Within ML-r2SCAN with HSE06 band edges, N_O in ordered In0.5Ga1.5O3 [P-1, triclinic] (remark: further charges may be stable) is found to have a (-/0) CTL above the VBM of 2.0 eV.